ML-DFT (r2SCAN) gives CoPtIr6 (space group P4/mmm, No. 123) (remark: probably metallic, and in good metals electrons carry most of the heat) a minimum lattice contribution to the thermal conductivity of 1.08 W/m-K.
ML-r²SCAN+rVV10 predicts that CH4LiN3 (lithium guanidinate) (space group P21/c, No. 14) has a F_vib including zero-point energy at 298 K of 191 meV atom⁻¹.